Surrogate-model predictions

With estimated HSE06, we obtain for Sr in place of one Ga atom next to an O vacancy in crystalline InGaZnO4, with Ga and Zn ordered in rows a charge-conserving binding energy for Sr_Ga(-1) + v_O(0) → Sr_Ga–v_O(-1) of 0.56 eV. With ML-HSE06, we obtain for a complex of Se substituting for S and a single Cl atom replacing S at nearest-neighbour separation in zinc-blende ZnS in F-43m a binding energy of the pair in charge state +1 of 0.02 eV. With ML-HSE06, we obtain for the Pd interstitial in the +1 charge state in zinc-blende GaAs a long-range migration barrier of 0.27 eV. With estimated HSE06, we obtain for a vacant Ga site immediately neighbouring the V_Ga defect in wurtzite GaN in P63mc an energy lowering upon pairing, v_Ga(-1) + v_Ga(0) → v_Ga–v_Ga(-1) of 1.04 eV. With ML-predicted DFT-HSE06, we obtain for a complex of the vanadium interstitial and a Sc substitutional on In in zinc-blende InP a binding energy (positive if they attract) (Sc_In(0) + vanadium_i(0) → Sc_In–vanadium_i(0)) of 0.24 eV. With ML-estimated HSE06, we obtain for F on As's site next to Mn on B's site in cubic BAs (remark: shallow levels aren't counted) a transition level above valence band (+1/0) of 0.66 eV. Calculations on Ca occupying one W site in the first coordination shell of one Be atom in place of a host W atom in bulk 2H-WSe2 with surrogate HSE06 (remark: shallow levels aren't counted) yield a -2/-3 level relative to the VBM of 1.18 eV. With ML-estimated HSE06, we obtain for Ta substituting for Al paired with an extra, interstitial H atom in α-Al2O3 a binding energy for E_F pinned at the valence band's top of -0.72 eV. With estimated HSE06, we obtain for N occupying one O site immediately neighbouring Be on the La sublattice in rhombohedral LaAlO3 a fixed-charge binding energy (q = +4) of 2.26 eV. Calculations on the +2 state of the interstitial Sr atom in rhombohedral LiTaO3 with surrogate r2SCAN yield a long-range migration barrier of 2.05 eV. With estimated HSE06, we obtain for an empty O lattice site in the first coordination shell of the Ba_Zn substitutional defect in wurtzite ZnO a reaction energy gain for Ba_Zn(0) + v_O(0) → Ba_Zn–v_O(0) of 0.57 eV. With ML-HSE06, we obtain for the nearest-neighbour configuration of one Na atom in an interstitial position and a single C atom replacing O in polar orthorhombic HfO2 a pair binding energy at total charge +1 of 0.39 eV. Calculations on B on C's site next to interstitial O in diamond (C) with estimated HSE06 yield a pair binding energy at total charge -1 of 0.28 eV. With ML-estimated HSE06, we obtain for the nearest-neighbour configuration of substitutional Mo on the Ga site and the Hf_Ga substitutional defect in β-Ga2O3 in C2/m (remark: shallow levels aren't counted) a transition level above valence band (+3/+2) of 1.69 eV. Calculations on the nearest-neighbour pair of one H atom in an interstitial position and a single Ni interstitial in bixbyite Sc2O3 with estimated HSE06 (remark: shallow levels aren't counted) yield a depth of the +1/0 level below the CBM of 2.09 eV. Calculations on As on C's site next to B on Si's site in 3C-SiC in F-43m with ML-HSE06 (remark: shallow levels aren't counted) yield a location of ε(+1/0) above the valence band edge of 0.1 eV. Calculations on interstitial C atoms with charge -2 in zinc-blende ZnSe with ML-r2SCAN yield a migration barrier of 1.01 eV. Calculations on N migration by the vacancy mechanism in AlAs in F-43m (zinc-blende, on As's site, paired with a vacancy of As, charge +1) with ML-estimated HSE06 yield a migration barrier of 2.69 eV. Calculations on substitutional Mg on the Si site with interstitial Cr as its nearest neighbour in α-quartz SiO2 with ML-predicted HSE06 (remark: shallow levels aren't counted) yield a ε(+1/0) referenced to the valence band edge of 2.85 eV. Calculations on As on O's site next to Ti on Zr's site in baddeleyite (ZrO2) with ML-HSE06 (remark: shallow levels aren't counted) yield a transition level above valence band (+7/+5) of 0.85 eV. Calculations on mobile interstitial P [+3] in SrTiO3 in I4/mcm (tetragonal) with surrogate r2SCAN yield an energy barrier for diffusion (excluding formation) of 1.15 eV. With estimated HSE06, we obtain for S on N's site next to a vacancy of Si in beta-Si3N4 in P63/m a binding energy (attraction positive) for S_N(+1) + v_Si(-2) → S_N–v_Si(-1) of 4.24 eV. Calculations on a magnesium atom occupying an indium site next to a K_i interstitial in cubic In2O3 with ML-estimated HSE06 yield a Fermi-level-dependent binding energy at mid-gap of 0.69 eV. With estimated HSE06, we obtain for Si on the Te site beside Se substituting for Te in sphalerite ZnTe (remark: shallow levels aren't counted) a 0/-2 level relative to the VBM of 0.71 eV.